Within ML-r2SCAN+rVV10, the Fm-3m PbS(100)/I4_1/amd Sn(110) interface (remark: this method failed a lab check) is found to have a W_sep of 0.58 J m⁻². RhSn on GaN(10-10) was studied in ML-r2SCAN with HSE06 band edges (remark: this method failed a lab check), where its n-type Schottky barrier height equals 1.34 eV. Within ML-r²SCAN, the (102) surface of Pt2BiTi2 [I4/mmm] is found to have a surface formation energy of 1.15 J m⁻². Ge6NbRh [Amm2] was studied in ML-r²SCAN, where its estimated bandgap energy equals 0.00 eV. Within ML-r2SCAN+rVV10, the (11-21) surface of AsVO5 [P3112] is found to have an ionization potential of 8.67 eV. Within ML-r2SCAN+rVV10 with HSE06 band edges, Sn(100) on PbO(001) (litharge structure) is found to have an n-type Schottky barrier height of 1.00 eV. AlAs0.8125Sb0.1875/InP grown on InP0.9375Sb0.0625(110) was studied in ML-HSE06 + SOC (remark: this method failed a lab check), where its band offset VBM(AlAs0.8125Sb0.1875) − VBM(InP) equals 0.28 eV. K on Ba's site in BaAg2MgV2O8 [P-3] was studied in ML-r2SCAN with HSE06 band edges (remark: further charges may be stable), where its E(1-/0) - E_VBM equals 0.94 eV.